Machine-learning estimates for known or invented materials (not simulated directly).

| formula | symmetry | functional | ρ(300 K) [micro-ohm cm] |
|---|---|---|---|
| triclinic Ni4Co2U3 | No. 2 | ML-r²SCAN | 95 |
| ScCoZr | P-62m | ML-r²SCAN | 123 |
| AuSn4 | Ccce | ML-PBEsol | 31 |
| hexagonal Sn3AgBa | No. 174 | ML-PBEsol with spin–orbit coupling | 35 |